A fitted model's guesses for materials that may not exist (not first-principles results)

## triclinic Y₇GeFe₈O₂₈ [#1]
ML-r2SCAN+U results
bulk modulus B: 169 GPa